A fitted model's guesses for possibly hypothetical materials (not first-principles results)

Formula & Space group & Functional & K$_0$ [GPa] \\
\hline
ordered Sn$_{0.7}$Ge$_{0.3}$ & Imm2 & ML-DFT (PBEsol) & 47 \\